Estimated by a model fitted to DFT

According to surrogate HSE, a Be–Cd defect pair (Beᵢ–Cd(Hf)) in monoclinic hafnium oxide in P2₁/c (remark: shallow levels aren't counted) has a transition level above valence band (0/-2) of 4.94 eV.